# Neural-network predictions for known or invented materials (not simulated directly)

an ML model of a learned potential predicts that melt-quenched amorphous As₂₁Si₉S₇₀ has a density of 2.36 g cm⁻³.
ML-DFT (r2SCAN) predicts that monoclinic barium nickel vanadate (BaNi₂V₂O₈) [C2/m, #12] has a hole eff. mass of 4.4 m₀.
ML-DFT (r2SCAN) gives MnAlW2O8 [P-1] an electron band mass of 6.7 m₀.
ML-HSE06 + SOC predicts that the Ga₀.₀₆₂₅Al₀.₉₃₇₅As/Ge heterojunction on a (110) Cd₀.₂₅Mg₀.₇₅Se substrate (remark: this method failed a lab check) has an Ev(first layer) - Ev(second layer) of -1.11 eV.
ML-DFT (r2SCAN) predicts that triclinic GaInCd₂K₂Te₆ [P1̄, #2] has an ε∞ of 6.26.
ML-DFT (r2SCAN) predicts that monoclinic Ta₂NaKO₆ [Pm, #6] has a modulus of rigidity of 90 GPa.
ML-r2SCAN+U gives rhombohedral zinc metastannate (ZnSnO₃) [R3̄, #148] an electron band mass of 0.229 m₀.
ML-r2SCAN+rVV10 gives P63/mmc BN(0001) on Ibam SiSe2(010) (remark: this method failed a lab check) a work of separation of 0.24 J/m2.
ML-r2SCAN+rVV10 with HSE06 band edges gives 1L ZrNCl on an Ag(111) electrode (remark: this method failed a lab check) an n-type Schottky barrier height of 0.12 eV.
ML-DFT (r2SCAN) gives the (0001) surface of TlGeSe3 [R-3c] an E_surf of 0.07 J/m2.
ML-HSE06 + SOC predicts that the In₀.₂₅Ga₀.₇₅As₀.₆₂₅P₀.₃₇₅/GaSb₀.₆₂₅As₀.₃₇₅ heterojunction on a (001) GaAs substrate (remark: this method failed a lab check) has an Ec(second layer) - Ec(first layer) of 0.21 eV.
ML-DFT (r2SCAN) predicts that a crystalline Mo₃HfN₄ gate on Al₂O₃ (remark: a learned potential made the glass) has a work of separation with slabs frozen at the interface geometry of 1.67 J/m2.
ML-r2SCAN with HSE06's shift gives melt-quenched amorphous 83.7HfO₂–8.7Al₂O₃–7.6Y₂O₃ (mol%) (remark: a learned potential made the glass; this method failed a lab check) a predicted optical gap E_opt from Tauc extrapolation of 5.55 eV.
ML-DFT (r2SCAN) gives orthorhombic SnHf₂S [Cmmm, #65] an intrinsic resistivity at 300 K of 34.6 μΩ cm.
ML-r2SCAN with HSE06 band edges predicts that Ge incorporated on the As sublattice in trigonal CaSrAs₂O₇ [P3̄1c, #163] (remark: further charges may be stable) has an ε(+/0) − Ev of 0.91 eV.
ML-r2SCAN on a learned potential's paths predicts that Pd diffusion via vacancies in triclinic Au₅Cu₄Pd₂ [P1̄, #2] (path: the easiest) has an activation energy for migration of 1.08 eV.
ML-DFT (r2SCAN) predicts that NaLiZnH4 [Cmcm] has an electron band mass of 0.55 m₀.
ML-r2SCAN+rVV10 predicts that I-42m Ag2BaGeS4(001) on P43212 ZnP2(001) (remark: this method failed a lab check) has a work of separation of 0.59 J/m2.
ML-r2SCAN+rVV10 predicts that hexagonal SmI₂F [P6₃/mmc, #194] has a hole eff. mass of 1.05 m₀.
ML-DFT (r2SCAN) predicts that Cd3ErRu2O9 [P63/mmc] (remark: without LO-TO splitting) has a highest phonon wavenumber at q = 0 (without LO–TO splitting) of 746 cm⁻¹.
ML-hybrid DFT (HSE06) predicts that rhombohedral Pb₃Tl₆P₄Se₁₆ [R3m, #160] has a predicted E_gap of 1.87 eV.
ML-r2SCAN with HSE06 band edges gives a Fe-on-Ta antisite defect in tetragonal iron(III) tantalate (FeTaO₄) [I4₁md, #109] (at the allowed chemical potentials that minimize its formation energy) (remark: further charges may be stable) a formation energy for EF in the middle of the band gap of 0.82 eV.
ML-DFT (r2SCAN) gives the (10-1) surface of Bi4O5Br2 [P21] an ionization energy of 6.20 eV.
ML-DFT (r2SCAN) gives orthorhombic Pt₃TaSc₂ [Immm, #71] a predicted E_gap of 0.00 eV.
ML-DFT (r2SCAN) predicts that orthorhombic Ca₂Ra₃BaH₁₂ [Pnma, #62] has a bulk modulus K of 31.6 GPa.
an ML model of the study of adsorption in HSE06 (starting from r2SCAN's structures) predicts that the (110) surface of Li3Al [Cmcm] has a S adsorption energy (HSE06) of -2.57 eV.
ML-RPBE gives a (0001) slab of trigonal AuLaSb [P3m1, #156] a H adsorption energy (RPBE) of -0.26 eV.
ML-DFT (r2SCAN) gives a HfTa gate on ZrO₂ (remark: a learned potential made the glass) a work of separation with slabs frozen at the interface geometry of 4.23 J/m2.
ML-r2SCAN+rVV10 gives a (111) slab of cubic GeSi₄S₆ [F4̄3m, #216] an ionization energy of 5.66 eV.
ML-DFT (r2SCAN) gives amorphous Co50Fe28B22 (remark: a learned potential made the glass; the modulus is about 15% above a fully relaxed glass's) an E of 184 GPa.
ML-DFT (r2SCAN) predicts that Mg3Hf on amorphous HfO2 with 2 O/nm² between them (remark: a learned potential made the glass) has a work of separation with slabs frozen at the interface geometry of 2.72 J/m2.
ML-DFT (r2SCAN) predicts that Sc2RhSn [Amm2] has a bulk modulus K of 96 GPa.